These calculated values have been blurred a little, so none is exact

{"formula": "monoclinic HfO2", "sg": "P21/c", "case": "Sr on Hf's site next to Ta on Hf's site", "xc": "approximate HSE", "complex binding energy for (Sr_Hf–Ta_Hf)′ from Sr_Hf′′ + Ta_Hf^• (energy released on pairing) [eV]": 0.99}